| Crystal | Symmetry | Functional | Remark | Result |
|---|---|---|---|---|
| Ba$_{3}$Co$_{4}$Al$_{17}$ | Cmmm, orthorhombic | ML-r2SCAN | - | plasma energy ħω_p 2.51 eV |
| junction between PbZr$_{x}$Sn$_{1-x}$O$_{3}$ (x = 0.25) and SrZr$_{x}$Sn$_{1-x}$O$_{3}$ (x = 0.25) grown on BaSnO$_{3}$(001) | - | an ML model of a dielectric-dependent hybrid + SOC | this method failed a lab check | valence band lineup (PbZr$_{0.25}$Sn$_{0.75}$O$_{3}$ measured from SrZr$_{0.25}$Sn$_{0.75}$O$_{3}$) 1.04 eV |